ML-r²SCAN on a learned potential's paths gives W_i diffusion in tungsten manganese silicide (W4MnSi3) [I4/mcm] (path: the easiest) a migration barrier of 0.84 eV.

ML-r²SCAN on a learned potential's paths predicts that Cu migration by the vacancy mechanism in Lu5Mn5CuGe4O26 [P-1] (charge: 2, path: the easiest) has a migration barrier of 2.24 eV.

ML-HSE06 on a learned potential's paths predicts that F migration by the vacancy mechanism in K4HCl2F [P2/m] (charge: -1, path: the easiest) has a migration barrier of 1.06 eV.

ML-r²SCAN on a learned potential's paths gives vacancy-mediated N self-diffusion in yttrium hafnium titanium nitride (Y7HfTi25N33) [P3] (path: the easiest) a migration barrier of 2.90 eV.

ML-r²SCAN on a learned potential's paths predicts that vacancy-mediated Ba self-diffusion in BaO5Si2 [P-1] (ion charge: 2, path: the easiest) has a migration barrier of 1.88 eV.

ML-r²SCAN on a learned potential's paths predicts that vacancy-mediated Se self-diffusion in titanium selenide (TiSe) [P-6m2] (path: the easiest) has a migration barrier of 2.90 eV.

ML-r²SCAN on a learned potential's paths gives Sn_i diffusion in intermetallic NaGaSn7 [P-43m] (path: the easiest) a migration barrier of 0.31 eV.

ML-r²SCAN on a learned potential's paths predicts that vacancy-mediated O self-diffusion in cadmium tin oxide (CdSn2O5) [Cmcm] (ion charge: -2, path: the easiest) has a migration barrier of 0.85 eV.

ML-r²SCAN on a learned potential's paths predicts that Pt migration by the interstitial mechanism in Al3V9Pt [C2/m] (path: the easiest) has a migration barrier of 1.09 eV.

ML-r²SCAN+rVV10 on a learned potential's paths gives Se_i diffusion in S2Sc2Se [C2/m] (ion charge: 1, path: the easiest) a migration barrier of 0.64 eV.

ML-HSE06 on a learned potential's paths predicts that vacancy-mediated O self-diffusion in InO6SbSr2 [C2/m] (ion charge: -2, path: the easiest) has a migration barrier of 0.71 eV.

ML-HSE06 on a learned potential's paths gives vacancy-mediated Na self-diffusion in sodium gadolinium molybdenum oxide (NaGdMo2O8) [I-4] (ion charge: 1, path: the easiest) a migration barrier of 1.45 eV.

ML-r²SCAN on a learned potential's paths gives Zn migration by the vacancy mechanism in Zn5Pd2Pt3O15 [C2/c] (charge: 2, path: the easiest) a migration barrier of 0.80 eV.

ML-HSE06 on a learned potential's paths predicts that vacancy-mediated O self-diffusion in calcium zirconium tin oxide (Ca2ZrSnO6) [R3] (ion charge: -2, path: the easiest) has a migration barrier of 0.86 eV.

ML-HSE06 on a learned potential's paths gives vacancy-mediated O self-diffusion in strontium niobium oxide (SrNb2O6) [C222_1] (ion charge: -2, path: the easiest) a migration barrier of 0.87 eV.

ML-r²SCAN on a learned potential's paths predicts that vacancy-mediated La self-diffusion in lanthanum titanium oxide (La2Ti2O7) [Fd-3m] (ion charge: 3, path: the easiest) has a migration barrier of 2.42 eV.

ML-HSE06 on a learned potential's paths gives O migration by the vacancy mechanism in SrB2O4 [R-3c] (charge: -2, path: the easiest) a migration barrier of 0.57 eV.

ML-r²SCAN on a learned potential's paths gives vacancy-mediated B self-diffusion in magnesium rhodium boride (MgRh2B2) [I4/mmm] (path: the easiest) a migration barrier of 2.23 eV.

ML-HSE06 on a learned potential's paths predicts that vacancy-mediated Mg self-diffusion in GeMgO3 [P2_1/c] (ion charge: 2, path: the easiest) has a migration barrier of 1.49 eV.

ML-HSE06 on a learned potential's paths gives vacancy-mediated Cd self-diffusion in CdIn2S2Se2 [Ibca] (ion charge: 2, path: the easiest) a migration barrier of 0.87 eV.

ML-HSE06 on a learned potential's paths predicts that Am migration by the vacancy mechanism in Am2O3 [P-421c] (charge: 3, path: the easiest) has a migration barrier of 1.78 eV.

ML-r²SCAN on a learned potential's paths gives vacancy-mediated Al self-diffusion in AlO4P [Pbcn] (ion charge: 3, path: the easiest) a migration barrier of 1.79 eV.

ML-r²SCAN on a learned potential's paths gives S_i diffusion in scandium gold sulfide (Sc6AuS4) [Cmcm] (path: the easiest) a migration barrier of 1.41 eV.

ML-r²SCAN on a learned potential's paths predicts that Hg_i diffusion in mercury niobium oxide (Hg3Nb2O8) [C2/c] (ion charge: 2, path: the easiest) has a migration barrier of 0.41 eV.